Estimates for ideal, clean interfaces

Task: estimate the estimated r2SCAN+rVV10 result for Fm-3m Fe3Si(100) on top of Fm-3m CaS(100) (remark: this method failed a lab check: work of separation).
Answer: W_sep 1.2 J/m2

Q: What does estimated r2SCAN+rVV10 give for P63/m Si3N4(10-10) on top of P63/mmc SrAgP(0001)?
A: The W_sep is 1.8 J/m2.